The numbers that follow are not calculations or measurements: all are machine-learned estimates of what the specified method would give. Some random noise has been added.

The ML-estimated r²SCAN+rVV10 number for the relaxed work of separation (impurity left on the energetically preferred surface) of TiN(001) on TiSi2(001) (C49 type) with a sheet density of 8.4e14 Zr atoms per cm² between them (remark: this method has passed no lab check, and failed one on pairs that react) is 2.3 J/m2.
For rock salt-type MgO(110) covered first with 0.67 ML of Mn and then with CuZn(110) (remark: this method failed a lab check: a work of adhesion's change between two substrates), ML-estimated r²SCAN+rVV10 gives the relaxed work of separation (impurity left on the energetically preferred surface) as 2.44 J/m2.
At the ML-estimated r²SCAN level, the film-substrate work of separation (including relaxation, with the impurity remaining on the surface where it is more stable) for the NiAl(110)/CrB-type TaB(111) interface with an amount of S equivalent to 1/3 ML (remark: not checked against measurements) is about 0.5 J/m2.
For the CuAu(101)/FeB-type TiSi(210) boundary decorated with F at a dose of 3.4e14 cm^-2 (remark: this method has passed no lab check, and failed one on pairs that react), ML-estimated r²SCAN+rVV10 gives the relaxed separation energy per unit area as 1.4 J/m2.
